The tabulated ML-estimated C_12 of Li₀.₉Na₀.₁F is 41 GPa.
Inset: Ni₀.₈Co₀.₂; ML-estimated characteristic Debye temperature = 467 K.
- Al₀.₈₇Ga₀.₁₃As₀.₅₆Sb₀.₄₄: ML-estimated band gap ~ 1.8 electronvolts
The ML-estimated band gap E_g of Y₀.₉₄CrSc₀.₀₆N₂ has a value of 0.98 electronvolts.
Answer: the room-temperature ML-estimated v_L of InSnTe3 is 2674 m/s.
Cu₂S₃    ML-estimated bulk modulus B    71 GPa
ScN₂ is characterized by a room-temperature ML-estimated average volume per atom of 10.10 Å³.
The ML-estimated incompressibility of Na₂MgC₂S₆ is generally given as 20 gigapascals.
As a reference point, HO₃ has an ML-estimated formation energy of -0.04 eV/at..
IIRC the ML-estimated Debye temperature Θ_D of NbHf₂ is around 174 K.
TbGaO₃ has an ML-estimated thermal conductivity k that is 6.7 W/(m K).
The ML-estimated energy of formation of CsC2BrF2 equals -1.17 eV/at..